amorphous Co49Si33Al18 oxide
functional: ML-r²SCAN
remark: a learned potential made the glass
static dielectric constant: 7.9

Ag3InSb2 [Cmcm], (001) surface
functional: ML-r²SCAN
adsorption energy of O by r2SCAN: 1.20 eV